Surrogate-model predictions for real and hypothetical materials (not simulated directly).

CuAu(101)/Si3N4(0001) (β-silicon nitride structure) interface by ML-r²SCAN+rVV10 with HSE06 band edges → electron injection barrier 4.02 eV
Sr3MgPtO6 (R-3c), Sn on O's site by ML-DD-RSH-CAM (remark: further charges may be stable) → ε(0/+) − E_v 2.76 eV
VGa2 (P6222), Ga–V exchange defect, charge: 0 by ML-r²SCAN → total energy change on exchanging the positions of two nearby atoms 2.12 eV
Ba13Lu2Ti8CoO35 (R3m), at 300 K by ML-r²SCAN → isotopically pure lattice thermal conductivity 2.22 W/(m·K)
LaLiGa2Zr2 (P-3m1) by ML-r²SCAN → bulk modulus B_0 74 GPa
InTe(110) (Fm-3m)/ZnTe(100) (F-43m) by ML-r²SCAN+rVV10 with HSE06 band edges (remark: this method failed a lab check) → electron injection barrier 1.56 eV
Na2Si4O9 (P63/m) by ML-r²SCAN → ε_elec from r2SCAN 2.54
Sr3Pd4Zn2 (C2/m) by ML-r²SCAN → ω_p 4.14 eV
BaZr2Sb2 (I4/mmm) by ML-r²SCAN → shear elastic modulus 25.2 GPa
Au(001)/YTaO4(−111) (M′-fergusonite type) interface by ML-r²SCAN+rVV10 (remark: this method failed a lab check) → interfacial cleavage energy 0.65 J/m2
Ag3Co3Te8 (R-3m) by ML-r²SCAN → estimated band-gap energy 0.00 eV
Zn16RuSc15O48 (P1) by ML-r²SCAN → shear elastic modulus 61 GPa